Estimates from a network trained on simulations for real and hypothetical materials

When the TiN(100)/BaTiF6(11-20) interface is calculated with ML-r²SCAN+rVV10 with HSE06 band edges (remark: this method failed a lab check), the electron barrier height is 0.49 eV.
When the Ta2N(10-10)/rhombohedral LaAlO3(01-12) interface is calculated with ML-r²SCAN+rVV10 with HSE06 band edges (remark: this method failed a lab check), the electron barrier height is 1.85 eV.
When the TaB(111)/tetragonal GeO2(100) interface is calculated with ML-r²SCAN+rVV10 with HSE06 band edges (remark: this method failed a lab check), the electron barrier height is 0.14 eV.
When the PtSi(011)/YCuS2(100) interface is calculated with ML-r²SCAN+rVV10 with HSE06 band edges (remark: this method failed a lab check), the electron barrier height is 1.00 eV.
When the hexagonal YSi2(11-20)/CaF2(111) interface is calculated with ML-r²SCAN+rVV10 with HSE06 band edges (remark: this method failed a lab check), the electron barrier height is 2.70 eV.
We ran ML-r²SCAN+rVV10 with HSE06 band edges on the LuIr2(100)/MgSe(100) interface (remark: this method failed a lab check) and found that its electron barrier height is 0.67 eV.
When the TiN(100)/CaO2(001) interface, lattice match 2 is calculated with ML-r²SCAN+rVV10 with HSE06 band edges (remark: this method failed a lab check), the electron barrier height is 3.01 eV.
We ran ML-r²SCAN+rVV10 with HSE06 band edges on the TaTe2(20-1)/MnPS3(001) interface (remark: this method failed a lab check) and found that its electron barrier height is 1.16 eV.